Compound, Space group, Case, Theory, Remark, Result
hafnium disilicide/4H-SiC (000-1) interface, -, -, ML-r2SCAN with HSE06 band edges, this method failed a lab check, Schottky barrier Φn 1.66 eV
calcium fluoride (110) covered by NiSi₃P₄ (102), -, -, ML-r2SCAN+rVV10, this method failed a lab check, separation work 0.74 J/m2
Al4Co2As3Rh9, C2/m, -, ML-DFT (r2SCAN), -, intrinsic resistivity at 300 K 31.8 uOhm cm
Y₆Ge₂₃S, No. 225, -, ML-DFT (r2SCAN), -, predicted energy gap 0.00 eV
Bi3Sb2Te5Cl3O10, P4/nmm, -, ML-r2SCAN+rVV10, without LO-TO splitting, highest optical phonon frequency at Γ 678 cm^-1
bismuth telluride monolayer in contact with iridium ditelluride, -, -, ML-r2SCAN+rVV10, -, work per unit area to rigidly separate the interface 0.31 J/m2
Nb₅CuLa₆, No. 12, -, ML-r2SCAN+rVV10, -, formation enthalpy 0.16 eV atom⁻¹
RuNbSr₃O₇, No. 2, (111) surface, ML-DFT (r2SCAN), -, surface energy σ 1.25 J/m2
Ni₃Fe₂In₁₈Be₆Ba₆, No. 7, -, ML-DFT (r2SCAN), -, shear modulus μ 31.6 GPa
Sr₂SiO₄, No. 62, (101) surface, ML-DFT (r2SCAN), -, surface energy σ 0.98 J/m2
amorphous Si56Y25Al19 oxide, -, -, ML-DFT (r2SCAN), a learned potential made the glass, predicted band gap including tail states 4.68 eV
Zr, No. 225, dilute Sc solute, ML-DFT (r2SCAN), -, ΔH_sol (elemental solute reference) 0.10 eV
C₂₈H₂₆P₄O₆, No. 2, -, ML-r2SCAN+rVV10, -, hole effective mass mh* 8.2 mₑ
platinum diselenide monolayer in contact with ruthenium (10-11), -, -, ML-r2SCAN+rVV10 with HSE06 band edges, this method failed a lab check, Schottky barrier Φn 1.23 eV
amorphous Ir76Si24 oxide, -, -, ML-r2SCAN+rVV10, a learned potential made the glass, Young's modulus E 78 GPa
Al₂ScBa₃O₈, No. 12, -, ML-DFT (r2SCAN), -, B0 102 GPa
La₂O₂Se, No. 164, Mg substituting for La, ML-hybrid DFT (HSE06), further charges may be stable, charge-state transition level (0/−) referenced to the VBM 0.32 eV
Be4Al3Ga2Fe3O16, P21/c, -, ML-DFT (r2SCAN), -, predicted energy gap 1.56 eV
melt-quenched amorphous Al₀.₆₄Zr₀.₁₈La₀.₁₈O₀.₄₂N₀.₇₈, -, -, ML-r2SCAN with HSE06's shift, a learned potential made the glass; this method failed a lab check, predicted E_Tauc 3.54 eV
Fr2TaTe6Br7O12, I4mm, -, ML-hybrid DFT (HSE06), -, predicted energy gap 2.59 eV
CuAgSb, No. 55, -, ML-DFT (r2SCAN), -, intrinsic resistivity at 300 K 19.1 uOhm cm
copper gallium sulfide (101) covered by scandium monosulfide (100), -, -, ML-r2SCAN+rVV10, this method failed a lab check, separation work 0.93 J/m2
CuPt₅Zr₆, No. 71, -, ML-DFT (r2SCAN), -, predicted energy gap 0.00 eV
Se2GeSi, I-42d, -, ML-GW (G₀W₀@r2SCAN), -, predicted energy gap 1.78 eV